Surrogate-model predictions

crystal  method  remark  W_sep [J/m²]
MgO (100) on top of ThOSe (001)  ML-r²SCAN+rVV10  -  0.42
Ca-terminated CaZrO3 (010) with an AgMg (110) overlayer  ML-r²SCAN+rVV10  this method failed a lab check: a work of adhesion's change between two substrates  0.99
bcc W (110) on top of K3OI (100)  ML-r²SCAN+rVV10  this method failed a lab check: work of separation  1.59
BiOI (001) on top of MgSe2 (100)  ML-r²SCAN+rVV10  -  0.2
AlB2-type YSi2 (10-10) on top of TiAlN2 (001) [rock salt (100)]  ML-r²SCAN+rVV10  -  2.58
P-6m2 MoP(10-10) on Cmcm Zr3AlN(001)  ML-r²SCAN+rVV10  -  3.36
LaZn (110) on top of cubic HfO2 (110)  ML-r²SCAN+rVV10  this method failed a lab check: work of separation  2.7
Nb3Sn (110) on top of NaBr (110)  ML-r²SCAN+rVV10  this method failed a lab check: work of separation  0.74
Pm-3m HfIr3(111) on R-3 MgPdF6(0001)  ML-r²SCAN+rVV10  this method failed a lab check: work of separation  3.76
Ti2C (100) on top of TaRu (110)  ML-r²SCAN+rVV10  -  3.99
P63/mmc Ti3AlC2(0001) on Immm K2PtS2(011)  ML-r²SCAN+rVV10  this method failed a lab check: work of separation  1.58
Sc5Si3 (10-10) on top of tetragonal YSi2 (001)  ML-r²SCAN+rVV10  -  2.67
Cu3Au (111) on top of Ta5N6 (0001)  ML-r²SCAN+rVV10  -  2.69
Pm-3m CoAl(111) on C2/c Bi2Ti4O11(201)  ML-r²SCAN+rVV10  this method failed a lab check: work of separation  1.91
NbB (111) on top of Dy (10-10)  ML-r²SCAN+rVV10  -  3.36
NbRuSb (110) on top of SiB3 (010)  ML-r²SCAN+rVV10  -  2.64